# Predictions of a model fitted to DFT for materials that may not exist (not first-principles results)

[ML-r2SCAN meta-GGA] Ta4SnB2P in P-6m2, no. 187: ω_p = 4.11 eV
[ML-r2SCAN meta-GGA] radium nickel oxide Ra5NiO6 in C2/m, no. 12, neutral Ni vacancy (V_Ni), Ni-rich regime: defect formation enthalpy ΔH_f = 2.04 eV
[ML-r2SCAN+rVV10] a-(Zr0.76Hf0.12Ge0.12)O2 (remark: a learned potential made the glass): tensile modulus = 134 GPa
[ML-r2SCAN+rVV10 with HSE06 band edges] Ca5Sb2Te2 in Cmce, Te on Sb's site, in the growth that favours it most (remark: further charges may be stable): defect formation energy E^f for a mid-gap Fermi level = 0.17 eV
[ML-r2SCAN+rVV10, averaged at 300 K] La2Y3FeAs2P4O24 in C2/m, no. 12: mean hole effective mass m_h* = 12.4 m_e
[ML-HSE06 + spin-orbit coupling] AlAs0.875P0.125/Al0.1875Ga0.8125As0.0625Sb0.9375 on GaAs(110) (remark: this method failed a lab check): valence-band offset (AlAs0.875P0.125 minus Al0.1875Ga0.8125As0.0625Sb0.9375) = -1.68 eV
[ML-r2SCAN meta-GGA] ZrZnGa intermetallic in P6_3/mmc, no. 194: ω_p = 3.81 eV
[ML-r2SCAN+rVV10 with HSE06 band edges] cubic silver(110)/hexagonal sodium peroxide (10-10) (remark: this method failed a lab check): n-type Schottky barrier height = 1.93 eV
[ML-r2SCAN meta-GGA] LaAuPb3 intermetallic in I4mm, no. 107: estimated band gap E_g = 0.00 eV
[ML-r2SCAN meta-GGA] Y2CoP in Amm2: shear modulus G = 52 GPa
[ML-r2SCAN meta-GGA] Na2BeAl4ZnN6 in P2_1, no. 4: optical permittivity ε_opt = 4.31
[ML-r2SCAN meta-GGA] amorphous zirconia with a largely disordered AlPd metal gate (remark: a learned potential made the glass; this method failed a lab check): eWF = 3.82 eV
[ML-r2SCAN meta-GGA] yttrium zinc telluride Y4ZnTe in Pnma, no. 62: estimated band gap E_g = 0.00 eV
[ML-HSE06 hybrid DFT] Ga7Nb8BO32 in Cm: optical permittivity ε_opt = 3.98
[ML-r2SCAN meta-GGA] Cs3RbCu4Te12 in C2/c: ε_elec from r2SCAN = 10.3
[ML-HSE06 with spin-orbit coupling where it matters, over all directions] PbHg3MgNi4Sn3O16 in P1, carriers: electrons: conduction-band effective mass = 0.28 m_e
[ML-r2SCAN with HSE06 band edges] LaRh2/silicon(111) Schottky contact (remark: this method failed a lab check): n-type Schottky barrier height = 0.57 eV
[ML-r2SCAN with HSE06 band edges] Pd5B2/aluminum antimonide (110) Schottky contact (remark: this method failed a lab check): n-type Schottky barrier height = 0.96 eV
[ML-r2SCAN meta-GGA] tungsten cobalt phosphide WCoP in Pnma, no. 62, (112) surface: electron work function = 4.61 eV
[ML-r2SCAN+rVV10 with HSE06 band edges] hexagonal Ti2GaC(0001)/trigonal hafnium disulfide (0001) (remark: this method failed a lab check): n-type Schottky barrier height = 0.18 eV
[ML-r2SCAN+U] Lu2B2O7 in P1, no. 1: hole effective mass = 6.4 m_e
[ML-r2SCAN+rVV10] potassium tungsten telluride KW4Te5 in P4/mmm, no. 123, (110) surface: electron work function = 3.98 eV
[ML-r2SCAN meta-GGA] ZrCoNiAg intermetallic in F-43m, no. 216: estimated band gap E_g = 0.00 eV
[ML-r2SCAN+rVV10 with HSE06 band edges] tetragonal magnesium germanium arsenide (001) deposited on tetragonal BST50(100) [perovskite (110)]: valence-band offset (MgGeAs2 minus BaSrTi2O6) = 2.95 eV
[ML-r2SCAN+rVV10 with HSE06 band edges] cubic rubidium calcium fluoride (110) deposited on cubic lanthanum aluminate (110): valence-band offset (RbCaF3 minus LaAlO3) = -3.16 eV
[ML-r2SCAN+rVV10 with HSE06 band edges] titanium nitride (001) bonded to lithium phosphate (110): n-type Schottky barrier height = 3.07 eV
[ML-r2SCAN+rVV10] Sr8Ca4Ga3Cu2Pd3 in P4mm, no. 99: estimated band gap E_g = 0.00 eV
[ML-HSE06 hybrid DFT] TlIn8Sb7S23 in R3m, no. 160, P-on-S substitution (P_S) (remark: further charges may be stable): trap level E_t − E_v (-1/0) = 0.31 eV
[ML-HSE06 + spin-orbit coupling] Ga0.8125Al0.1875N/zinc oxide interface, coherently strained to (10−10)-oriented GaN (remark: this method failed a lab check): valence-band offset (Al0.1875Ga0.8125N minus ZnO) = -0.18 eV
[ML-r2SCAN meta-GGA] amorphous SiO2/HfO2 with an oxide layer of 75% Ba and 25% Ac (remark: a learned potential made the glass; this method failed a lab check; the HfO2 is largely crystalline): V_t shift = -1.189 V
[ML-r2SCAN meta-GGA] amorphous hafnium oxide with a largely disordered AlY metal gate (remark: a learned potential made the glass): unrelaxed work of separation = 3.33 J/m²